{"compound": "TbNi2As2", "space_group": "I4/mmm, #139", "method": "ML-DFT (r2SCAN)", "interband ε2 (3 eV)": 10}
{"compound": "Ti3Mo2Rh", "space_group": "P4/mmm", "method": "ML-DFT (r2SCAN)", "interband ε2 (3 eV)": 19}
{"compound": "SrAlGaGe2Rh2", "space_group": "R3, #146", "method": "ML-DFT (r2SCAN)", "interband ε2 (3 eV)": 13}
{"compound": "Ca4FeIn12", "space_group": "Im-3m", "method": "ML-DFT (r2SCAN)", "interband ε2 (3 eV)": 9}
{"compound": "Sr5Zn3P4Au3", "space_group": "Cmm2, #35", "method": "ML-DFT (r2SCAN)", "interband ε2 (3 eV)": 12}
{"compound": "Zn8Cu4SiNi2", "space_group": "P31m, #157", "method": "ML-DFT (r2SCAN)", "interband ε2 (3 eV)": 14}
{"compound": "Ba5Ge2N2", "space_group": "C2/m, #12", "method": "ML-r²SCAN+rVV10", "interband ε2 (3 eV)": 8}
{"compound": "CuY2SeS3", "space_group": "R-3m, #166", "method": "ML-DFT (r2SCAN)", "interband ε2 (3 eV)": 1.5}
{"compound": "Hf2Sc9Ir2Ru4W", "space_group": "P-3m1, #164", "method": "ML-DFT (r2SCAN)", "interband ε2 (3 eV)": 14}
{"compound": "Ca2Cu2Au3", "space_group": "Cmcm, #63", "method": "ML-DFT (r2SCAN)", "interband ε2 (3 eV)": 6.9}
{"compound": "Ca5Cu2Pt", "space_group": "I4/mcm", "method": "ML-DFT (r2SCAN)", "interband ε2 (3 eV)": 4.4}
{"compound": "Y2Al3V15Rh8", "space_group": "Pmn21", "method": "ML-DFT (r2SCAN)", "interband ε2 (3 eV)": 20}
{"compound": "Hf6Ga3C2N", "space_group": "C2/m", "method": "ML-DFT (r2SCAN)", "interband ε2 (3 eV)": 14}
{"compound": "LaTe2Bi2", "space_group": "I4mm", "method": "ML-r²SCAN+rVV10", "interband ε2 (3 eV)": 15}
{"compound": "GaAuFe2", "space_group": "Pmm2", "method": "ML-DFT (r2SCAN)", "interband ε2 (3 eV)": 13}
{"compound": "Sb2Ag5Au5", "space_group": "C2/m, #12", "method": "ML-DFT (r2SCAN)", "interband ε2 (3 eV)": 9}
{"compound": "Ca2Rh3Al", "space_group": "P63/mmc, #194", "method": "ML-DFT (r2SCAN)", "interband ε2 (3 eV)": 11}
{"compound": "InBi21Pd20Au2", "space_group": "P63/mmc, #194", "method": "ML-DFT (r2SCAN)", "interband ε2 (3 eV)": 11}
{"compound": "ThCr4C4", "space_group": "I4/m, #87", "method": "ML-DFT (r2SCAN)", "interband ε2 (3 eV)": 13}
{"compound": "SrCa2Mg2", "space_group": "P4/mbm, #127", "method": "ML-DFT (r2SCAN)", "interband ε2 (3 eV)": 2.4}
{"compound": "V5W4Mo", "space_group": "P4/mmm, #123", "method": "ML-DFT (r2SCAN)", "interband ε2 (3 eV)": 21}
{"compound": "MgCo2Rh2", "space_group": "Immm, #71", "method": "ML-DFT (r2SCAN)", "interband ε2 (3 eV)": 15}
{"compound": "Pd6PtGeTe2", "space_group": "I4mm, #107", "method": "ML-DFT (r2SCAN)", "interband ε2 (3 eV)": 10}
{"compound": "NiGa2Ti6", "space_group": "Immm", "method": "ML-DFT (r2SCAN)", "interband ε2 (3 eV)": 16}
{"compound": "BaAu2GaAl", "space_group": "I-4m2", "method": "ML-DFT (r2SCAN)", "interband ε2 (3 eV)": 7.3}
{"compound": "SrMg2Ga", "space_group": "P4/nmm, #129", "method": "ML-DFT (r2SCAN)", "interband ε2 (3 eV)": 7.7}
{"compound": "In2Ga4Ge", "space_group": "I4/mmm, #139", "method": "ML-DFT (r2SCAN)", "interband ε2 (3 eV)": 8}
{"compound": "WMnTe2N2", "space_group": "P-6m2, #187", "method": "ML-r²SCAN+rVV10", "interband ε2 (3 eV)": 13}
{"compound": "Y3Te12Bi", "space_group": "P4/mmm", "method": "ML-DFT (r2SCAN)", "interband ε2 (3 eV)": 10}
{"compound": "Ti4Cr", "space_group": "R-3m, #166", "method": "ML-DFT (r2SCAN)", "interband ε2 (3 eV)": 19}
{"compound": "BaTiRuP2", "space_group": "I-4m2", "method": "ML-DFT (r2SCAN)", "interband ε2 (3 eV)": 10}
{"compound": "LaPd5P3", "space_group": "Cmcm, #63", "method": "ML-DFT (r2SCAN)", "interband ε2 (3 eV)": 10}